We used a machine-learned model to estimate what the named method would give for every value below; these are not calculations or measurements. Some random noise has been added.

For the best-site segregation energy (interface minus semiconductor interior) for Si on the Ge sublattice at the buried interface of FeGe-covered Ge(001) (remark: an idealized interface), the surrogate r2SCAN value is -0.5 eV.
Estimated relaxed work of adhesion for Pb(001)/Mo2C(111) (ζ-Fe2N structure) with 2.7 S atoms per square nanometre between film and substrate (remark: not checked against measurements) (surrogate r2SCAN): 0.9 J/m².
In the case of a single N atom replacing O next to substitutional Ca on the Ti site in TiO2 (P42/mnm) (remark: all defects neutral), the defect-pair binding energy from surrogate HSE06 is 0.59 eV.
In this work, the neutral complex binding energy for Nb at an interstitial site with a single S interstitial as its nearest neighbour in SiGe, ordered as zinc blende (the real alloy is random) at the surrogate HSE06 level is 0.8 eV.
Turning to substitutional Be directly beside an interstitial vanadium atom in Si, the surrogate HSE06 complex binding energy (sum of the two neutral formation energies minus that of the neutral pair) amounts to 2.6 eV.
Within the surrogate r2SCAN approximation, the relaxed separation energy per unit area for the Cu(111)-on-lithium metasilicate-type Li2SiO3(100) interface carrying 10.7 atoms of C per square nanometre (remark: not checked against measurements) takes the value about 0.1 J/m2.
Within surrogate r2SCAN, the segregation energy (negative when the best interface site is more stable than a site inside the semiconductor) for amorphous PrYO3 on Ge(001) with one B atom in an interstitial position at the interface (remark: an idealized interface; a learned potential made the glass) comes to -3.33 eV.
Property: segregation energy (minimum dopant energy over interface sites minus its energy within the semiconductor); system: the ZrMo2 (relaxed from COD 1522745)/Si(110) interface with N substituting for Si (remark: an idealized interface); surrogate r2SCAN value: about -3.17 eV.
Within the surrogate HSE06 approximation, the defect-defect binding energy for B at an interstitial site with a single P atom replacing O as its nearest neighbour in wurtzite BeO (remark: all defects neutral) takes the value 6.8 eV.
The surrogate HSE06 number for the pair stabilization energy (energy saved by combining two neutral defects into a neutral complex) of the 1NN complex of the Zr-on-Zn substitution with Si on the Zn sublattice in ZnS (F-43m) is 1.22 eV.
The surrogate r2SCAN functional places the segregation energy per dopant atom for Ge at a site normally held by Si at the Si(111) face beneath a layer of CoSi2 (remark: an idealized interface) at -0.22 eV.
The complex binding energy (sum of the two neutral formation energies minus that of the neutral pair) that surrogate HSE06 assigns to a vacancy on the Ga sublattice and a single W interstitial on neighbouring sites in zinc-blende GaAs is 3.64 eV.
The short answer is that the surrogate r2SCAN work of adhesion (energy per area to part the interface into relaxed surfaces, leaving the impurity where the energy is lower) for Ta(110) in contact with Nb2O5(111) (B-type pentoxide structure) across an interface containing S at a coverage of 0.38 ML (remark: not checked against measurements) is 0.09 J/m².
